GaAs/GaAs0.8125P0.0625Sb0.125 heterojunction on a (001) GaAs substrate by ML-HSE06 with spin–orbit coupling (remark: this method failed a lab check) -> CBO (GaAs0.8125P0.0625Sb0.125 relative to GaAs) 0.00 eV
InAs1−xPx (x = 0.625)/ZnxMg1−xTe (x = 0.6875) heterojunction on a (110) GaSb substrate by ML-HSE06 with spin–orbit coupling (remark: this method failed a lab check) -> CBO (Zn0.6875Mg0.3125Te relative to InAs0.375P0.625) 1.51 eV
InxGa1−xAs (x = 0.5)/InxAl1−xP (x = 0.5625) heterojunction on a (001) GaAs substrate by ML-HSE06 with spin–orbit coupling (remark: this method failed a lab check) -> CBO (In0.5625Al0.4375P relative to In0.5Ga0.5As) 0.57 eV
GaAs0.6875Sb0.3125/Al0.6875Ga0.3125As on GaAs(001) by ML-HSE06 with spin–orbit coupling (remark: this method failed a lab check) -> CBO (Al0.6875Ga0.3125As relative to GaAs0.6875Sb0.3125) 0.18 eV
AlP/In0.75Al0.25As0.8125P0.1875 on GaAs(110) by ML-HSE06 with spin–orbit coupling (remark: this method failed a lab check) -> CBO (In0.75Al0.25As0.8125P0.1875 relative to AlP) -0.01 eV
GaAs1−xSbx (x = 0.625)/Al0.875Ga0.125As0.8125P0.1875 heterojunction on a (001) GaAs substrate by ML-HSE06 with spin–orbit coupling (remark: this method failed a lab check) -> CBO (Al0.875Ga0.125As0.8125P0.1875 relative to GaAs0.375Sb0.625) -0.14 eV
Si0.96875Ge0.03125/Si0.53125Ge0.46875 on GaAs(001) by ML-HSE06 with spin–orbit coupling (remark: this method failed a lab check) -> CBO (Si0.53125Ge0.46875 relative to Si0.96875Ge0.03125) 0.38 eV
In0.1875Al0.125Ga0.6875As/Si1−xGex (x = 0.96875) heterojunction on a (001) AlAs substrate by ML-HSE06 with spin–orbit coupling (remark: this method failed a lab check) -> CBO (Si0.03125Ge0.96875 relative to In0.1875Al0.125Ga0.6875As) 0.07 eV
InxGa1−xP (x = 0.4375)/HgxMg1−xS (x = 0.6875) heterojunction on a (001) InP substrate by ML-HSE06 with spin–orbit coupling (remark: this method failed a lab check) -> CBO (Hg0.6875Mg0.3125S relative to In0.4375Ga0.5625P) -0.79 eV
AlAs1−xSbx (x = 0.6875)/AlxGa1−xAs (x = 0.25) heterojunction on a (001) In0.5Al0.5As substrate by ML-HSE06 with spin–orbit coupling (remark: this method failed a lab check) -> CBO (Al0.25Ga0.75As relative to AlAs0.3125Sb0.6875) -0.42 eV
InxGa1−xAs (x = 0.3125)/AlSb heterojunction on a (001) GaSb substrate by ML-HSE06 with spin–orbit coupling (remark: this method failed a lab check) -> CBO (AlSb relative to In0.3125Ga0.6875As) 1.32 eV
InxGa1−xAs (x = 0.375)/Al0.4375Ga0.5625As0.5625P0.4375 heterojunction on a (110) CdS substrate by ML-HSE06 with spin–orbit coupling (remark: this method failed a lab check) -> CBO (Al0.4375Ga0.5625As0.5625P0.4375 relative to In0.375Ga0.625As) 0.55 eV
AlAs1−xPx (x = 0.5625)/InxGa1−xAs (x = 0.0625) heterojunction on a (001) AlAs0.3125P0.6875 substrate by ML-HSE06 with spin–orbit coupling (remark: this method failed a lab check) -> CBO (In0.0625Ga0.9375As relative to AlAs0.4375P0.5625) 0.24 eV
InxAl1−xSb (x = 0.25)/InAs0.125P0.75Sb0.125 heterojunction on a (001) ZnTe substrate by ML-HSE06 with spin–orbit coupling (remark: this method failed a lab check) -> CBO (InAs0.125P0.75Sb0.125 relative to In0.25Al0.75Sb) -1.01 eV
CdTe/Hg0.125Cd0.875Se0.0625Te0.9375 heterojunction on a (001) CdTe substrate by ML-HSE06 with spin–orbit coupling (remark: this method failed a lab check) -> CBO (Hg0.125Cd0.875Se0.0625Te0.9375 relative to CdTe) -0.25 eV
AlAs/InxGa1−xP (x = 0.875) heterojunction on a (001) GaAs substrate by ML-HSE06 with spin–orbit coupling (remark: this method failed a lab check) -> CBO (In0.875Ga0.125P relative to AlAs) -0.26 eV
InP/In0.3125Ga0.6875As0.6875P0.3125 heterojunction on a (001) InP substrate by ML-HSE06 with spin–orbit coupling (remark: this method failed a lab check) -> CBO (In0.3125Ga0.6875As0.6875P0.3125 relative to InP) -0.12 eV
In0.125Al0.875As0.5P0.5/AlxGa1−xAs (x = 0.9375) heterojunction on a (001) GaAs substrate by ML-HSE06 with spin–orbit coupling (remark: this method failed a lab check) -> CBO (Al0.9375Ga0.0625As relative to In0.125Al0.875As0.5P0.5) 0.15 eV
GaSb/InxGa1−xP (x = 0.9375) heterojunction on a (001) InAs substrate by ML-HSE06 with spin–orbit coupling (remark: this method failed a lab check) -> CBO (In0.9375Ga0.0625P relative to GaSb) -0.48 eV
Zn0.75Cd0.25Se0.625Te0.375/Hg0.375Zn0.625Se0.4375Te0.5625 on CdS0.5625Te0.4375(001) by ML-HSE06 with spin–orbit coupling (remark: this method failed a lab check) -> CBO (Hg0.375Zn0.625Se0.4375Te0.5625 relative to Zn0.75Cd0.25Se0.625Te0.375) -0.41 eV
Hg0.5625Zn0.4375S/In0.25Al0.6875Ga0.0625As0.875P0.125 on GaAs(110) by ML-HSE06 with spin–orbit coupling (remark: this method failed a lab check) -> CBO (In0.25Al0.6875Ga0.0625As0.875P0.125 relative to Hg0.5625Zn0.4375S) 1.03 eV
Si1−xGex (x = 0.5625)/AlAs1−xPx (x = 0.5625) heterojunction on a (001) GaAs substrate by ML-HSE06 with spin–orbit coupling (remark: this method failed a lab check) -> CBO (AlAs0.4375P0.5625 relative to Si0.4375Ge0.5625) -0.09 eV
InSb/In0.125Ga0.875As0.625P0.375 heterojunction on a (110) InAs substrate by ML-HSE06 with spin–orbit coupling (remark: this method failed a lab check) -> CBO (In0.125Ga0.875As0.625P0.375 relative to InSb) -0.59 eV
GaAs/In0.4375Al0.4375Ga0.125As0.0625P0.9375 on InP(001) by ML-HSE06 with spin–orbit coupling (remark: this method failed a lab check) -> CBO (In0.4375Al0.4375Ga0.125As0.0625P0.9375 relative to GaAs) 0.40 eV